# Machine-learning estimates for known or invented materials (not calculations)

When Br2 Pd1 S6 [P-1, #2] is calculated with ML-DFT-HSE06, the predicted band gap E_g is 2.24 eV. When B1 La1 O6 W1 [P2_1, #4] is calculated with ML-r2SCAN+U, the α_V/3 at room temperature is 7.4 ×10⁻⁶ K⁻¹. We ran ML-DFT-r2SCAN on Ga26 Ge3 Si6 [Cmmm, #65] and found that its formation enthalpy is 0.10 eV/atom. When interstitial As in MgSiAs2 [I-42d] (in the growth that favours it most) is calculated with ML-r2SCAN with HSE06 band edges (remark: further charges may be stable), the formation energy ΔE_f with the Fermi level at the center of the bandgap is 2.59 eV. We ran ML-DFT-r2SCAN on Sr2IrAs [Amm2] and found that its predicted band gap E_g is 0.00 eV. When Sb(0001) bonded to zircon-type ZrSiO4(100) is calculated with ML-r2SCAN+rVV10 (remark: this method failed a lab check), the interfacial cleavage energy is 0.35 J m⁻². When Sb(0001) bonded to ThH2-type Pt2Si(100) is calculated with ML-r2SCAN+rVV10 (remark: this method failed a lab check), the interfacial cleavage energy is 1.32 J m⁻². When Mn2GeO6 [P321] is calculated with ML-DFT-HSE06, the predicted band gap E_g is 2.60 eV.